Learned estimates of DFT results for real and hypothetical materials.

Within ML-r2SCAN with HSE06 band edges, a TiH₂/CdZnTe₂ (001) Schottky junction (remark: this method failed a lab check) is found to have an n-type Schottky barrier of 0.57 eV.

Within ML-r2SCAN with HSE06 band edges, a ScPt₃/Si (001) Schottky junction (remark: this method failed a lab check) is found to have an n-type Schottky barrier of 0.52 eV.

Within ML-r2SCAN, a-Ta₀.₈Si₀.₂O₂.₄ (remark: a learned potential made the glass) is found to have a ΔE_f of -2.89 eV atom⁻¹.

CoSb₄ (space group P1̄) was studied in ML-r2SCAN (remark: without LO-TO splitting), where its maximum zone-center phonon frequency (no LO-TO splitting) equals 240 1/cm.

Within an ML model of an optimally tuned hybrid with spin-orbit coupling, Ni₃MoO₆ (space group R3) is found to have a predicted E_g of 2.65 eV.

Pt₇Ag₅ (space group Pmm2) was studied in ML-r2SCAN, where its rigidity modulus equals 54 GPa.

Within ML-r2SCAN, a Co/ZnO (101̄0) Schottky junction is found to have an interface energy of 2.46 J m⁻².

Within ML-HSE06, Th5P2N4F2 (space group P3) is found to have a predicted E_g of 1.59 eV.